Estimated by a model fitted to DFT

crystal  symmetry  case  functional  result
ZnO  P63mc  interstitial Cr diffusion, wurtzite, charge +2  ML-HSE06  migration barrier 1.04 eV
zinc-blende BAs  -  Ca on interstitial sites [+2]  estimated HSE06  migration enthalpy 2.05 eV
SiC  F-43m  vacancy-mediated Ta diffusion, 3C, on C's site, paired with a vacancy of C, charge +1  ML-predicted r2SCAN  migration barrier 6.26 eV
zinc-blende GaP  -  mobile interstitial Pt in the 0 charge state  ML-r2SCAN  hopping barrier for long-range diffusion 0.66 eV
zinc-blende InP  -  +4 state of Mo on interstitial sites  ML-HSE06  kinetic barrier to long-range diffusion 2.05 eV
SiGe, ordered as zinc blende (the real alloy is random)  -  interstitial Lu, q = +3  ML-HSE06  migration barrier 1.62 eV
CdTe  F-43m  Cd-site Si with an adjacent Cd vacancy in charge state -2, zinc-blende  estimated HSE06  migration enthalpy 1.96 eV
BN  F-43m  Y_B-V_B pair carrying total charge -3, zinc-blende  estimated r2SCAN  rate-limiting migration barrier 3.8 eV